Machine-learning estimates, not calculations

formula  space group  case  theory  remark  result
AlN (aluminum nitride)  -  Zn_{Al}–As_{N} complex  ML-estimated hybrid DFT (HSE06)  shallow levels aren't counted  (4+/3+) defect level above the top of the valence band 0.41 eV
ferroelectric orthorhombic HfO2  -  O_{i}–Si_{O} complex  ML-estimated hybrid DFT (HSE06)  shallow levels aren't counted  (0/2-) defect level above the top of the valence band 3.65 eV
GaP (gallium phosphide)  -  I_{P}–Hf_{Ga} complex  ML-hybrid DFT (HSE06)  shallow levels aren't counted  (3+/+) defect level above the top of the valence band 1.4 eV
3C-SiC  F-43m, No. 216  Ba_{Si}–As_{Si} complex  ML-hybrid DFT (HSE06)  shallow levels aren't counted  (+/0) defect level above the top of the valence band 0.89 eV
low quartz (SiO2)  -  P_{Si}–Be_{Si} complex  surrogate hybrid DFT (HSE06)  shallow levels aren't counted  (+/0) defect level above the top of the valence band 1.08 eV
AlAs (aluminum arsenide)  -  O_{i}–Zr_{Al} complex  ML-hybrid DFT (HSE06)  shallow levels aren't counted  (+/0) defect level above the top of the valence band 1.82 eV
zinc-blende SiGe  F-43m, No. 216  S_{Ge}–Bi_{Ge} complex, ordered alloy  estimated hybrid DFT (HSE06)  shallow levels aren't counted  (+/0) defect level above the top of the valence band 1 eV
diamond (C)  -  Vac_{C}–In_{C} complex  ML-predicted hybrid DFT (HSE06)  shallow levels aren't counted  (+/0) defect level above the top of the valence band 0.53 eV
monoclinic ZrO2  -  Si_{O}–La_{Zr} complex  ML-estimated hybrid DFT (HSE06)  shallow levels aren't counted  (2-/3-) defect level above the top of the valence band 3.82 eV
β-Ga2O3  -  N_{i}–Mg_{Ga} complex  ML-predicted hybrid DFT (HSE06)  shallow levels aren't counted  (+/0) defect level above the top of the valence band 1.88 eV
corundum (Al2O3)  -  Co_{i}–W_{Al} complex  ML-predicted hybrid DFT (HSE06)  shallow levels aren't counted  (6+/5+) defect level above the top of the valence band 0.09 eV
sinoite (Si2N2O)  -  H_{i}–Se_{O} complex  estimated hybrid DFT (HSE06)  shallow levels aren't counted  (+/-) defect level above the top of the valence band 3.8 eV